Output of a DFT surrogate for real and hypothetical materials.

Crystal  Functional  Remark  Result
TaMnTe3 in bilayer form  ML-r2SCAN+rVV10  this method failed a lab check  separation energy per unit area 0.327 J m-2
Cu3Au(111) on a Hf-terminated SrHfO3(010) (orthorhombic perovskite structure) substrate  ML-r2SCAN+rVV10 with HSE06 band edges  -  n-type barrier height 2.70 eV